Properties predicted by machine learning for possibly hypothetical materials (not calculations).

| Compound | Symmetry | Theory | Unscreened plasma frequency [eV] |
|---|---|---|---|
| cesium zirconium arsenide CsZr2As3 | #8 | ML-r²SCAN | 1.70 |